Formula	Space group	Method	Remark	Result
interface between Ti0.7Mg0.3O1.7 and ML WSe2	-	ML-r2SCAN with hybrid band edges	a learned potential made the glass; this method failed a lab check	CBO (insulator relative to the semiconductor) 0.37 eV
Ti5AlSiMo	I4/mmm, no. 139	ML-r2SCAN	-	room-temperature resistivity 101 μΩ-cm
Hf3Rh	Pm-3n, no. 223	ML-r2SCAN	-	incompressibility 138 GPa
Be5Hg2B8(001) slab	Immm, no. 71	ML-r2SCAN	-	energy of oxygen adsorption with the regularized-restored SCAN (r²SCAN) functional 1.64 eV